# Predictions of a model fitted to DFT for possibly hypothetical materials

We ran ML-DFT (r2SCAN) on Ca2Pd3Sb2 (calcium palladium antimonide) (space group R3m) and found that its 400–700 nm absorption cross section per volume of a sphere in water in the small-particle limit is 17.2 μm²/μm³.
When intermetallic MnRhAl2 (space group I-4m2) is calculated with ML-DFT (r2SCAN), the RMS Fermi velocity is 4.45 ×10⁵ m/s.